README: all listed values are machine-learned estimates of what the stated method would give and should not be cited as calculations or measurements. Some random noise has been added.

The minimum segregation energy (interface minus semiconductor interior, at the most favourable site) obtained with ML-predicted DFT-r2SCAN for an extra chromium atom between lattice sites at the interface of Au (fcc) on Si(001) (remark: an idealized interface) is -0.7 eV.
Result for Mg on Si's site next to Y on Si's site in zinc-blende SiGe (F-43m, an ordered alloy), ML-predicted DFT-HSE06 level, binding energy E_b for neutral defects (energy released on pairing): 0.79 eV.
Our ML-predicted DFT-HSE06 estimate of the binding energy (positive if they attract) (between neutral defects) for the complex formed by an O monovacancy and interstitial Sc in bixbyite diindium trioxide (Ia3̄, no. 206) is -0.18 eV.
With the ML-predicted DFT-HSE06 functional, the binding energy for substitutional nickel on the W site and the W monovacancy in adjacent positions in the single-layer WSe2 lattice (remark: all defects neutral) works out to 0.86 eV.
ML-predicted DFT-r2SCAN puts the work of separation (relaxed separated slabs minus the joined interface, per unit area, with the impurity on its preferred side) for Cu(001) on TaN-terminated Ta2N(-12-11) with a sheet density of 4.9e14 hydrogen atoms per cm² where the two meet (remark: not checked against measurements) at 2.33 J m⁻².
[ML-predicted DFT-r2SCAN] The relaxed work of adhesion for the Au(001)/ScB2(10-11) junction incorporating 11.5 silicon atoms per square nanometre (remark: not checked against measurements) is about 1.70 J m⁻².
Question: For a monovacancy with one Bi and two Ga substituted in its first shell in silicon-I, what is the total binding energy (fully separated minus clustered, neutral charge states throughout) in ML-predicted DFT-HSE06? Answer: about 5.0 eV.
The ML-predicted DFT-HSE06 data give the binding energy of the complex (positive = bound) for neutral pair from neutral constituents for Sr on Si's site next to Ta on Si's site in diamond cubic Si (Fd-3m) as 4.0 eV.
We consider the palladium-zirconium pair (Pd_{Ge}–Zr_{i}) in zinc-blende Si0.5Ge0.5 (ordered arrangement of the alloy atoms), for which the ML-predicted DFT-HSE06 binding energy (positive if they attract) (between neutral defects) is about 1.9 eV.
Here the binding energy of the complex (> 0 is attractive) for neutral defects for a nearest-neighbor Liᵢ–S_O pair in cubic O₃Sc₂ (Ia3̄) is given by ML-predicted DFT-HSE06 as about 0.6 eV.
This section concerns Co on Si's site next to Cu on Si's site in zinc-blende SiGe (F-43m, an ordered alloy), whose binding energy (positive if they attract) (between neutral defects) in ML-predicted DFT-HSE06 is 0.1 eV.
ML-predicted DFT-HSE06 predicts the binding energy (positive if they attract) (between neutral defects) for the complex formed by a Br-for-O substitution and an interstitial Ru atom (Br$_\text{O}$–Ru$_\text{i}$) in cubic scandium oxide (#206) to be about -0.83 eV.
For an interstitial ruthenium atom at the boundary between Si(111) and a film of Gd5Si3 (remark: an idealized interface), the ML-predicted DFT-r2SCAN segregation energy per atom (most stable interface position minus a position inside the semiconductor) is about -2.9 eV.
The segregation energy per atom (most stable interface position minus a position inside the semiconductor) obtained with ML-predicted DFT-r2SCAN for the F_i defect at the interface between Yb3Ge5 and Ge(111) (remark: an idealized interface) is -2.36 eV.
The segregation energy (final minus initial energy as the dopant leaves the semiconductor interior for the best interface site) obtained with ML-predicted DFT-r2SCAN for substitutional beryllium at the junction of Hf2La2O7 and Si(001) (remark: an idealized interface; a learned potential made the glass) is -0.66 eV.
For the interfacial work of separation (both surfaces relaxed, impurity retained by the one that binds it more strongly) of Ta(110)/Nb2O5(111) with 3.0 atoms/nm² of oxygen between film and substrate (remark: not checked against measurements), ML-predicted DFT-r2SCAN yields 1.4 J m⁻².
Density functional theory with ML-predicted DFT-HSE06 puts the complex binding energy (neutral defects, positive if bound) for the $\mathrm{C_{Zr}}$-$\mathrm{Au_{i}}$ associate in zircon (ZrSiO$_4$) at 3.5 eV.
